{"compound": "RbLi2As", "space_group": "#59", "method": "ML-r2SCAN+rVV10", "electron density of states mass [m_e]": 0.230}
{"compound": "Y2MgGeO6", "space_group": "#14", "method": "ML-DFT (r2SCAN)", "mean longitudinal polar phonon [meV]": 73.7}
{"compound": "Co9Ga8Sb2", "space_group": "I4/mmm", "method": "ML-DFT (r2SCAN)", "interband ε2 (1.25 eV)": 25.2}
{"compound": "Ca3Mg4Ni2P6O24", "space_group": "#8", "method": "ML-DFT (r2SCAN)", "hole mass (along c) [m_e]": 9.4}